LaCu₃Se₃: ML-estimated band gap E_g = 1.2 electron-volts